Estimated by a model fitted to DFT

Task: estimate the ML-r2SCAN+rVV10 result for a TiB(001) (Pnma)/CoCr2O4(100) (Fd-3m) stack (remark: this method failed a lab check: work of separation).
Answer: work of separation 4.95 J/m²

Q: What does ML-r2SCAN+rVV10 give for a La(110) (Fm-3m)/ScTaO4(010) (P2/c) stack (remark: this method failed a lab check: work of separation)?
A: The work of separation is 1.36 J/m².

Q: What does ML-r2SCAN+rVV10 give for a Co2FeAl(100) (Fm-3m)/TaIr3(111) (Pm-3m) stack?
A: The work of separation is 4.7 J/m².

Task: estimate the ML-r2SCAN+rVV10 result for a BaSe(100) (Fm-3m)/YPtSb(100) (F-43m) stack.
Answer: work of separation 1.19 J/m²

Task: estimate the ML-r2SCAN+rVV10 result for a Ba3SiO5(112) (I4/mcm)/AlSb(110) (F-43m) stack.
Answer: work of separation 0.76 J/m²

Task: estimate the ML-r2SCAN+rVV10 result for Rh(001) bonded to LiYF4(112) (remark: this method failed a lab check: a work of adhesion's change between two substrates).
Answer: work of separation 0.62 J/m²

Q: What does ML-r2SCAN+rVV10 give for P213 CoSi(111) on Pnma BaCO3(001) (remark: this method failed a lab check: work of separation)?
A: The work of separation is 0.58 J/m².

Task: estimate the ML-r2SCAN+rVV10 result for K(110) on PtCoO2(01−12) (delafossite structure) (remark: this method has passed no lab check, and failed one on pairs that react).
Answer: work of separation 1.22 J/m²